ML estimates for materials that may not exist (not first-principles results)

With ML-r2SCAN+rVV10, we obtain for amorphous Si74P26 oxynitride with 72% N (remark: a learned potential made the glass) a per-atom formation energy of -1.4 eV per atom.

With ML-DFT (r2SCAN), we obtain for C18H16Cl2N2O2 (P-1) a G-modulus of 5 GPa.

Calculations on NaLuAs2O7 (C2) with ML-DFT (r2SCAN) yield an electron effective mass m* of 0.5 m0.

With ML-DFT (r2SCAN), we obtain for iron in iridium at 850 K a free energy change per solute atom on segregation from the bulk to grain boundaries of -0.2 eV.

With ML-DFT (r2SCAN), we obtain for Sr2Pd3CuAs4 (strontium palladium copper arsenide) (P-4m2) a plasma energy ħω_p of 4.0 eV.

With ML-r2SCAN+U, we obtain for the (10-14) surface of magnesium tellurite (R-3) (from the bulk band edges) an ionization potential of 6.4 eV.

With ML-RPBE, we obtain for the (113) surface of P5ZrCo4 (P4/mmm) a CH3 adsorption energy (RPBE) of 0.6 eV.

With ML-r2SCAN with HSE06 band edges, we obtain for PtGe2 deposited on 4H-SiC(000-1) (remark: this method failed a lab check) an n-type barrier height of 1.3 eV.

Calculations on La2MoO6 (lanthanum molybdenum oxide) (Ccce) (at 300 K) with ML-DFT (r2SCAN) yield a κ_lat without phonon-isotope scattering of 2.2 W m-1 K-1.

Calculations on GaN with an a-Hf0.7Sn0.3O2 overlayer with ML-r2SCAN with hybrid band edges (remark: a learned potential made the glass; this method failed a lab check) yield a conduction band offset (Hf0.7Sn0.3O2 minus GaN) of 0.6 eV.

Calculations on the (10-10) surface of Ni2TaSi (nickel tantalum silicide) (P63/mmc) with ML-RPBE yield an adsorption energy of atomic hydrogen at the GGA-RPBE level of -0.7 eV.

Calculations on gold in copper at 900 K with ML-DFT (r2SCAN) yield a free energy change per solute atom on segregation from the bulk to grain boundaries of -0.3 eV.

With ML-DFT (r2SCAN), we obtain for amorphous Fe66B27Y7 (remark: a learned potential made the glass) a per-atom formation energy of 0.0 eV per atom.

With ML-r2SCAN+rVV10, we obtain for R-3m HgIn(11-20) grown on Pm-3m HoTl(110) (remark: this method failed a lab check) a work of separation W_sep of 1.6 J/m2.

Calculations on YIr2 deposited on α-Ga2O3(0001) with ML-r2SCAN with HSE06 band edges (remark: this method failed a lab check) yield an n-type barrier height of 0.4 eV.

Calculations on the (001) surface of intermetallic Y2GaFe (Cmcm) with ML-DFT-PBEsol yield a work function φ of 3.3 eV.

With ML-DFT (r2SCAN), we obtain for Sr6SnGeO10 (P212121) a mh of 10 m0.

Calculations on the a-HfO2–Y3Si interface, interfacial oxygen 2 nm⁻² with ML-DFT (r2SCAN) (remark: a learned potential made the glass) yield an unrelaxed work of adhesion of 3.9 J/m2.

Calculations on amorphous B50As7Sn13Te30 with ML-r2SCAN+rVV10 (remark: a learned potential made the glass) yield a mass density of 5.1 g/cc.

With ML-HSE06 with spin–orbit coupling, we obtain for the interface of Zn0.75Mg0.25S0.8125Te0.1875 with In0.6875Al0.3125As, (110) orientation, at the in-plane lattice constant of GaAs (remark: this method failed a lab check) a conduction band offset of In0.6875Al0.3125As with respect to Zn0.75Mg0.25S0.8125Te0.1875 of -0.3 eV.

Calculations on MoRe4N3 (molybdenum rhenium nitride) (P63/mmc) with ML-hybrid DFT (HSE06) yield a predicted Eg of 0.0 eV.

Calculations on glassy Si0.4Zr0.37Ta0.23O2.115 with ML-r2SCAN+rVV10 (remark: a learned potential made the glass) yield a mass density of 4.7 g/cc.

With ML-hybrid DFT (HSE06), we obtain for Sb3Mo6Pd6Pb2O27 (Imm2) a predicted Eg of 0.6 eV.

Calculations on Hf5Si3 deposited on Si(110), with interfacial As with ML-DFT (r2SCAN) yield an interfacial energy per unit area (γ_int) of 0.8 J/m2.